Estimates from a network trained on simulations for possibly hypothetical materials (not simulated directly).

ML-r²SCAN predicts that CB (#141) has a resistivity times mean free path along worst axis of 40 ×10⁻¹⁶ Ω m².
ML-r²SCAN predicts that Sc3Co4Zn (#166) has a resistivity times mean free path along worst axis of 23 ×10⁻¹⁶ Ω m².
ML-r²SCAN gives CaLa14SnAs4Au (R-3) a resistivity times mean free path along worst axis of 50 ×10⁻¹⁶ Ω m².
ML-r²SCAN predicts that Zr2Rh3Sn2 (#166) has a resistivity times mean free path along worst axis of 40 ×10⁻¹⁶ Ω m².
ML-r²SCAN gives CaZn4As3 (#62) a resistivity times mean free path along worst axis of 182 ×10⁻¹⁶ Ω m².
ML-r²SCAN gives MnZnGa (#62) a resistivity times mean free path along worst axis of 25 ×10⁻¹⁶ Ω m².
ML-r²SCAN predicts that TiFeSc (#74) has a resistivity times mean free path along worst axis of 21 ×10⁻¹⁶ Ω m².
ML-r²SCAN gives YIrZn3 (#129) a resistivity times mean free path along worst axis of 21 ×10⁻¹⁶ Ω m².
ML-r²SCAN predicts that V6CrSn (Pmmm) has a resistivity times mean free path along worst axis of 27 ×10⁻¹⁶ Ω m².
ML-r²SCAN predicts that LaSc4In5 (#123) has a resistivity times mean free path along worst axis of 54 ×10⁻¹⁶ Ω m².
ML-r²SCAN gives PdSb5 (#65) a resistivity times mean free path along worst axis of 18 ×10⁻¹⁶ Ω m².
ML-r²SCAN predicts that Y2Rh2Mn (#127) has a resistivity times mean free path along worst axis of 28 ×10⁻¹⁶ Ω m².
ML-r²SCAN gives Lu5ZnCu3Ni2 (#44) a resistivity times mean free path along worst axis of 26 ×10⁻¹⁶ Ω m².
ML-r²SCAN gives Si4SbAs5 (#139) a resistivity times mean free path along worst axis of 47 ×10⁻¹⁶ Ω m².
ML-r²SCAN+rVV10 predicts that KBa3Si2Bi5 (#71) has a resistivity times mean free path along worst axis of 195 ×10⁻¹⁶ Ω m².
ML-r²SCAN gives HfAg2Ge2 (#176) a resistivity times mean free path along worst axis of 28 ×10⁻¹⁶ Ω m².